Surrogate-model predictions

* VN(100)/PtF₄(100) junction: estimated r2SCAN+rVV10 (remark: this method failed a lab check: work of separation) work of separation 2.66 J/m^2
* SrGa₄(103)/Ti₂GaN(101̄0) junction: estimated r2SCAN+rVV10 work of separation 1.44 J/m^2
* ZnSe₂(100)/MgH₂(110) junction: estimated r2SCAN+rVV10 work of separation 0.53 J/m^2
* YH₂(110)/WTe₂(001) junction: estimated r2SCAN+rVV10 work of separation 1.18 J/m^2
* NbAs(001)/ThOTe(001) junction: estimated r2SCAN+rVV10 (remark: this method failed a lab check: work of separation) work of separation 1.68 J/m^2
* IrSb₃(110)/Ag₂O(110) junction: estimated r2SCAN+rVV10 work of separation 1.71 J/m^2
* C2/c Cu6Sn5(100) on I-43d Sc4C3(110): estimated r2SCAN+rVV10 (remark: this method failed a lab check: work of separation) work of separation 2.4 J/m^2
* Mo(110) bonded to SrHfO₃(001): estimated r2SCAN+rVV10 (remark: this method failed a lab check: a work of adhesion's change between two substrates) work of separation 1.94 J/m^2
* GaP(110)/ScN(100) junction: estimated r2SCAN+rVV10 work of separation 0.59 J/m^2
* P213 FeSi(110) on I4/mmm Ba2PbO4(001): estimated r2SCAN+rVV10 work of separation 2.01 J/m^2
* HfSiO₄(110)/KAuO₂(010) junction: estimated r2SCAN+rVV10 work of separation 0.32 J/m^2
* Sb(011̄5)/ThSiO₄(100) junction: estimated r2SCAN+rVV10 (remark: this method failed a lab check: work of separation) work of separation 0.38 J/m^2
* Dy(0001)/SmSI(0001) junction: estimated r2SCAN+rVV10 (remark: this method failed a lab check: work of separation) work of separation 0.87 J/m^2
* CrO₂(100)/ScN(100) junction: estimated r2SCAN+rVV10 (remark: this method failed a lab check: work of separation) work of separation 2.07 J/m^2
* Fm-3m Rh2P(111) on P63/m LaBr3(10-10): estimated r2SCAN+rVV10 (remark: this method failed a lab check: work of separation) work of separation 0.46 J/m^2
* NaYS₂(101̄4)/LaCuOS(102) junction: estimated r2SCAN+rVV10 work of separation 1.06 J/m^2
* Hf₅Si₃(101̄0)/NdMg₂(111) junction: estimated r2SCAN+rVV10 work of separation 2.66 J/m^2
* I4/mmm TiGa3(101) on P63/mmc Ti2GaC(0001): estimated r2SCAN+rVV10 work of separation 3.76 J/m^2
* Nb₂C(011)/Ti₂InN(0001) junction: estimated r2SCAN+rVV10 work of separation 3.66 J/m^2
* TiB₂(101̄2)/BaO(100) junction: estimated r2SCAN+rVV10 (remark: this method failed a lab check: work of separation) work of separation 1.72 J/m^2
* I4/mmm TaNi2(001) on P21/m ZrS3(001): estimated r2SCAN+rVV10 (remark: this method failed a lab check: work of separation) work of separation 2.33 J/m^2
* Pm-3m Pd3Sn(111) on Fm-3m Cu(111): estimated r2SCAN+rVV10 work of separation 2.97 J/m^2
* InGaSb₂(001) [zincblende (100)]/In₄Te₃(010) junction: estimated r2SCAN+rVV10 work of separation 0.54 J/m^2
* ZrRh₃(100)/Ca₃Ti₂O₇(100) junction: estimated r2SCAN+rVV10 (remark: this method failed a lab check: work of separation) work of separation 2.34 J/m^2
* TbMg(100)/LiBr(110) junction: estimated r2SCAN+rVV10 (remark: this method failed a lab check: work of separation) work of separation 0.83 J/m^2
* TiH₂(101)/Sc₅Ge₃(101̄0) junction: estimated r2SCAN+rVV10 work of separation 2.19 J/m^2
* Cmcm ZrSi2(021) on Cmcm NbB(111): estimated r2SCAN+rVV10 work of separation 3.54 J/m^2
* YCu₅(101̄0)/Cu₆Sn₅(110) junction: estimated r2SCAN+rVV10 work of separation 2.7 J/m^2
* Fd-3m NdPt2(110) on Fm-3m Li2S(110): estimated r2SCAN+rVV10 (remark: this method failed a lab check: work of separation) work of separation 1.21 J/m^2
* V₂GaC(101̄0)/Ti₅Si₃(101̄0) junction: estimated r2SCAN+rVV10 work of separation 3.18 J/m^2
* R-3c NdAlO3(10-11) on R-3c Al2O3(01-12): estimated r2SCAN+rVV10 work of separation 1.77 J/m^2
* Bi₂Se₃(0001)/ThS₂(001) junction: estimated r2SCAN+rVV10 work of separation 0.53 J/m^2